# Approximate values from a learned model for real and hypothetical materials (not simulated directly)

Formula & Space group & Method & Result \\
\hline
TiAg2CdF8 & No. 10 & ML-DFT (r2SCAN) & electron effective mass 6.0 m_e \\
Al3ScMgO7 & No. 14 & ML-hybrid DFT (HSE06) & formation energy -3.20 eV/atom \\